According to ML-r²SCAN, UHf2O2N in No. 6 has a cohesive energy of 7.29 eV/atom.